Estimates for ideal, clean interfaces

Crystal	Method	Remark	Interfacial work of separation [J/m^2]
hexagonal Ta2GaC(0001)/tetragonal SrZnF4(101)	ML-estimated r2SCAN+rVV10	this method failed a lab check: work of separation	2.02
cubic Nb3Te(110)/cubic ErMg(110)	ML-estimated r2SCAN+rVV10	-	3.08
I4/mmm TiH2(101) on P-31m PbSb2O6(11-20)	ML-estimated r2SCAN+rVV10	this method failed a lab check: work of separation	2.66
hexagonal beryllium(0001)/hexagonal Nb3Se4(11-20)	ML-estimated r2SCAN+rVV10	-	0.85
cubic SrHg(100)/cubic potassium oxide (111)	ML-estimated r2SCAN+rVV10	this method failed a lab check: work of separation	0.51
rhombohedral PdCoO2(0001)/trigonal discandium carbide (01-11)	ML-estimated r2SCAN+rVV10	-	5.45
cubic palladium(110)/tetragonal Zr5Te4(100)	ML-estimated r2SCAN+rVV10	-	3.19
tetragonal ruthenium dioxide (100)/cubic lead telluride (100)	ML-estimated r2SCAN+rVV10	this method failed a lab check: work of separation	0.74
cubic TiIr3(100)/tetragonal iridium oxide (110)	ML-estimated r2SCAN+rVV10	-	4.2
orthorhombic YGe3(001)/cubic nickel(110)	ML-estimated r2SCAN+rVV10	-	3.46
P63/mmc Mg(10-10) on P6/mmm CoSn(20-21)	ML-estimated r2SCAN+rVV10	-	1.84
Fm-3m KH(100) on P4/nmm SnO(001)	ML-estimated r2SCAN+rVV10	-	0.19
rhombohedral SrNiF6(11-20)/cubic silver bromide (100)	ML-estimated r2SCAN+rVV10	-	0.65
cubic YPt3(100)/orthorhombic LaRh(010)	ML-estimated r2SCAN+rVV10	-	3.63
cubic sodium(100)/orthorhombic molybdenum digermanide (001)	ML-estimated r2SCAN+rVV10	-	1.55
tetragonal ruthenium dioxide (110)/cubic germanium(100)	ML-estimated r2SCAN+rVV10	this method failed a lab check: work of separation	2.07
hexagonal SrPd5(10-10)/hexagonal zirconium(0001)	ML-estimated r2SCAN+rVV10	-	4.76
Immm V3B4(110) on I4/mmm Th2N2Te(101)	ML-estimated r2SCAN+rVV10	this method failed a lab check: work of separation	2.52
P-62m Pt2Ge(10-11) on Pm-3m LaPb3(110)	ML-estimated r2SCAN+rVV10	-	2.54
Pm-3m ScRh3(111) on P-3m1 ZrS2(0001)	ML-estimated r2SCAN+rVV10	this method failed a lab check: work of separation	1.79
C2/m TiO(001) on P4mm BaTiO3(210)	ML-estimated r2SCAN+rVV10	this method failed a lab check: work of separation	2.71
F-43m BAs(100) on Fm-3m LuN(100)	ML-estimated r2SCAN+rVV10	-	2.6
Os(0001) on MoSi2(110) (molybdenum disilicide structure)	ML-estimated r2SCAN+rVV10	this method has passed no lab check, and failed one on pairs that react	4.76
silver(111)/rutile-type silica(100) stack	ML-estimated r2SCAN+rVV10	this method failed a lab check: a work of adhesion's change between two substrates	0.45